To the reader: each result here is what a machine-learned model estimates the named functional would give, not a calculation or measurement. Some random noise has been added.

Applied to Pd on Sn's site next to Sb on O's site in rutile SnO2 (P42/mnm), ML-estimated DFT-HSE06 gives the pairing energy for neutral defects (> 0 is attractive) as 2.78 eV.
ML-estimated DFT-HSE06 puts the E_bind (positive means attraction) for neutral defects for Sc(i)-Sr(Sn) in α-tin(II) oxide (P4/nmm) at 0.43 eV.
If you need the neutral-state binding energy for a pair of adjacent defects in monolayer WSe2 comprising a single silicon atom replacing Se and substitutional boron on the W site, ML-estimated DFT-HSE06 gives about 2.39 eV.
Modelling Bi on Sb's site next to interstitial Fe in zinc-blende GaSb (F-43m) with ML-estimated DFT-HSE06, one finds that the pair binding energy (positive = bound) for neutral pair from neutral constituents is about 0.2 eV.
At the ML-estimated DFT-HSE06 level, the pair binding energy (isolated defects minus complex) for neutral pair from neutral constituents for the Pd-vacancy pair (Pd(i)–V(As)) in CuAu-I ordered InGaAs2 (P-4m2, ordered alloy) is 2.2 eV.
If you need the binding energy (positive if they attract) (between neutral defects) for Scᵢ-Ba_Be in wurtzite BeO (P6₃mc), ML-estimated DFT-HSE06 gives 0.6 eV.
For substitutional As on the N site complexed with substitutional W on the B site in hexagonal BN, we find the ML-estimated DFT-HSE06 binding energy (positive if bound) for neutral defects to be 1.7 eV.
This section concerns H on O's site next to interstitial Sc in β-Ga2O3 (C2/m), whose complex binding energy (positive = bound) for neutral defects in ML-estimated DFT-HSE06 is about -0.06 eV.
ML-estimated DFT-HSE06 binding energy Eb (neutral defects, energy released on pairing) for Ca(Cd)-H(Te) in cubic CdTe: about 0.65 eV.
For a vacancy of O next to Nb on Zn's site in wurtzite ZnO (P63mc), the binding energy (positive if they attract) (between neutral defects) at the ML-estimated DFT-HSE06 level of theory is 0.4 eV.
Checked the ML-estimated DFT-HSE06 pair binding energy (positive = bound) for neutral defects for a Pd<sub>Zn</sub>-H<sub>i</sub> pair in zinc blende ZnS and got 2.47 eV.
In ML-estimated DFT-HSE06, the pairing energy for neutral defects (isolated defects minus complex) associated with Co on Si's site next to interstitial H in 4H-SiC (P63mc) is about 3.9 eV.
In this work, the pair binding energy (neutral defects, positive means attraction) for a pair made of Al-site Cr and a vacancy on the As sublattice in zinc-blende aluminum arsenide (F-43m) at the ML-estimated DFT-HSE06 level is 0.63 eV.
Based on ML-estimated DFT-HSE06, the binding energy for neutral defects (positive means attraction) for Fe on Be's site next to interstitial Ni in wurtzite BeO (P63mc) is estimated at 3.0 eV.
For a system consisting of Na(i)-Mo(i) in A-lanthanum sesquioxide, the ML-estimated DFT-HSE06 complex binding energy (neutral pair from neutral constituents, positive means attraction) is 1.2 eV.
For a system consisting of the Be–C complex (Be_Ga–C_O) in monoclinic Ga2O3, the ML-estimated DFT-HSE06 binding energy E_b for neutral pair from neutral constituents (positive = bound) is -0.2 eV.
